compound	symmetry	system	functional	remark	result
monoclinic In2ZrBr2Cl4	C2/m, #12	-	ML-r2SCAN+rVV10	-	incompressibility 18 GPa
monoclinic AuGeBi	C2, #5	neutral Ge vacancy (VGe), Ge-rich	ML-r2SCAN+rVV10	-	formation enthalpy 1.3 eV
rhombohedral Co2ScSbO6	R3, #146	-	ML-r2SCAN+U	-	hole effective mass mh* 8 mₑ
LaAlCoSi2	P4/nmm	-	ML-GGA-PBEsol	-	incompressibility 113 GPa
SrTiO3/BaxSr1−xZrO3 (x = 0.5) heterostructure grown on BaTiO3(001)	-	-	an ML model of a dielectric-dependent hybrid with spin–orbit coupling	this method failed a lab check	valence-band edge of SrTiO3 above that of Ba0.5Sr0.5ZrO3 0.8 eV
tetragonal Ta4CoRu3	P4/mmm, #123	(214) surface plane	ML-r²SCAN	-	workfunction 4.2 eV
orthorhombic ordered CdTe0.25S0.75	Pmn2_1, #31	(010) surface plane	ML-r2SCAN+rVV10	-	VBM depth below vacuum 6.0 eV
rhombohedral Ni3ZnN	R-3m, #166	-	ML-r²SCAN	-	incompressibility 200 GPa
CsRbAu2Cl6	I-4	-	ML-HSE06	-	high-frequency dielectric constant ε∞ 5.0
triclinic Tl8Ag8Bi7InBr40	P-1, #2	(112) surface plane	ML-r²SCAN	-	VBM depth below vacuum 6.3 eV
scandium in aluminum at 900 K	-	-	ML-r²SCAN	-	free energy of solute segregation to grain boundaries -0.4 eV
Cs2WO4	C2/m	(10-1) surface	ML-r2SCAN+rVV10	-	specific surface energy 0.3 J/m^2
BiAlxGa1−xO3 (x = 0.75)/PbSnO3 heterostructure grown on SrTiO3(001)	-	-	an ML model of a dielectric-dependent hybrid with spin–orbit coupling	this method failed a lab check	valence-band edge of BiAl0.75Ga0.25O3 above that of PbSnO3 0.1 eV
tetragonal Sc5Co2Pt	I4/mcm, #140	-	ML-r²SCAN	-	incompressibility 89 GPa
Sr3Lu2O6	C2/m	-	ML-r²SCAN	without LO-TO splitting	highest phonon wavenumber at q = 0 (without LO–TO splitting) 543 cm⁻¹
trigonal SrNiRhO6	P312, #149	-	ML-r2SCAN+U and HSE06	-	ε(0) 15
NbCrGaC	P-6m2	neutral Cr vacancy, Cr-rich	ML-r²SCAN	-	formation enthalpy 2.0 eV
amorphous SiO2–HfO2 dielectric stack incorporating a layer of Nb–Li–O with cation fractions of 75% Nb and 25% Li	-	-	ML-r²SCAN	a learned potential made the glass; this method failed a lab check; the HfO2 is largely crystalline	threshold voltage shift -0.43 V
Tb5As4S	R-3m	-	ML-r²SCAN	4f levels left out	predicted E_gap 0.0 eV
antimony in silver at 900 K	-	-	ML-r²SCAN	-	free energy of solute segregation to grain boundaries -0.1 eV
triclinic Ca3Y3N5	P-1, #2	-	ML-r²SCAN	-	electron effective mass 0.4 mₑ
MgCu2Al6O12	I41/amd	neutral O vacancy, O-rich	ML-r2SCAN+U	-	formation enthalpy 4.1 eV
tetragonal ordered Hf0.25Zr0.75O2	I-42m, #121	Nb substitutional on Zr (NbZr), in the growth that favours it most	ML-r2SCAN with HSE06 band edges	further charges may be stable	defect formation energy E^f for a mid-gap Fermi level -0.2 eV
triclinic Mg5Ag4Zn2	P-1, #2	-	ML-r²SCAN	-	predicted E_gap 0.0 eV